Surrogate-model predictions

ML-HSE06 predicts that a Te_O substitution beside F at an O site in Hf0.5Zr0.5O2 in hafnia's polar orthorhombic form, with Hf and Zr in alternate (001) planes (remark: shallow levels aren't counted) has a thermodynamic +5/+3 level above the valence band of 1.15 eV.
ML-HSE06 gives the Hf vacancy beside Ag on the Si site in hafnon, HfSiO4 (remark: shallow levels aren't counted) a +1/0 level relative to the VBM of 0.92 eV.